ML-r2SCAN+rVV10 gives the (B_Te + Te_B) defect complex in BTe (Fm3̄m, #225) (charge: 0) an energy required to interchange two atoms on nearby lattice sites of 3.21 eV. ML-r²SCAN predicts that a-ZrO₂ with a crystalline Ti₃ScC₄ overlayer (remark: a learned potential made the glass; this method failed a lab check) has an effective gate work function φm,eff of 3.63 eV. ML-r2SCAN+rVV10 with HSE06 band edges predicts that hexagonal Hf(101̄1)/distorted antiperovskite Ca₃AsN(001), fit 2 (remark: this method failed a lab check) has a Schottky barrier to the conduction band of 0.67 eV. ML-r2SCAN+rVV10 gives Pt₃Sn(111) on a Ti-terminated Ti₃AlC₂(0001) substrate (remark: this method failed a lab check) an interfacial cleavage energy of 5.08 J m⁻². ML-r2SCAN+rVV10 with HSE06 band edges gives hexagonal NbSi₂(0001)/calcium ferrite-type SrIn₂O₄(100) (remark: this method failed a lab check) a Schottky barrier to the conduction band of 0.18 eV. ML-HSE06 gives CaMg4Sc8O20 (I4mm) an estimated energy band gap of 1.74 eV. ML-r2SCAN with HSE06's shift gives Sr₀.₅₄Al₀.₂₂Ta₀.₂₁La₀.₀₃O₁.₄₄ glass (remark: a learned potential made the glass; this method failed a lab check) an estimated Tauc bandgap Eg of 5.16 eV. an ML model of the study of a defect (r2SCAN+rVV10, against HSE06's band edges) gives phosphorus replacing sulfur in Nd₂BaS₄ (I4̄2d, #122) (remark: further charges may be stable) a defect formation energy at mid-gap under the most favorable growth conditions of 1.13 eV. ML-r2SCAN+rVV10 gives amorphous Hf72Al15La13 oxide (remark: a learned potential made the glass) a modulus of elasticity in tension of 136 GPa. ML-r2SCAN+rVV10 with HSE06 band edges predicts that monolayer WSSe (S side down) on TaN(100) (remark: this method failed a lab check) has a Schottky barrier to the conduction band of 0.42 eV. ML-r²SCAN gives amorphous Ir54P23Al23 oxide (remark: a learned potential made the glass) a static dielectric constant of 9.2. ML-r2SCAN+rVV10 with HSE06 band edges gives the rhombohedral LiRhO₂(101̄4)/orthorhombic Ag₂O₃(110) heterointerface a valence-band offset (LiRhO₂ minus Ag₂O₃) of 0.38 eV. ML-r²SCAN predicts that Sc₂O (P3̄m1, #164) has a formation energy per atom of -2.10 eV atom⁻¹. ML-r²SCAN gives one scandium and one vanadium atom with their lattice sites swapped in Sc₂V (P6/mmm, #191) (charge: 0) an energy required to interchange two atoms on nearby lattice sites of 0.91 eV. ML-r²SCAN gives SrCaLu6Al2Si2O18 (P21/c) (at 300 K) a phonon thermal conductivity of the isotopically pure crystal of 1.71 W/m·K. ML-r²SCAN predicts that BiPd₃Sr₂ (R3̄m, #166) has an estimated energy band gap of 0.00 eV. ML-r2SCAN+rVV10 gives Sn₂ScCuSe₅ (P2₁/c, #14) an ωp of 1.53 eV. ML-r2SCAN+rVV10 gives TaAg₃Br₂I₆ (C2/m, #12) an electron band mass of 1.33 m_0. ML-r2SCAN+rVV10 gives Si₀.₇₅Sn₀.₂₅O₂ glass (remark: a learned potential made the glass) a density (d) of 3.14 g/cm^3. ML-r²SCAN gives TmAsO4 (I41/a) an electronic part of the relative permittivity (εel) of 3.72. ML-r2SCAN with HSE06 band edges predicts that the interface between Sc₃CoC₄ and InAlAs₂(001) (remark: this method failed a lab check) has a Schottky barrier to the conduction band of 0.33 eV. ML-PBEsol+SOC predicts that hexagonal ditantalum nitride (P3̄1m, #162) has a resistivity ρ at 300 K of 30.0 micro-ohm cm. ML-r2SCAN with HSE06 band edges predicts that the interface between V₃Si and AlGaN₂(101̄0) (remark: this method failed a lab check) has a Schottky barrier to the conduction band of 1.61 eV. ML-r2SCAN and r2SCAN+rVV10 predicts that lithium ethanethiolate (P2₁/c, #14) has an ε(0) of 3.90.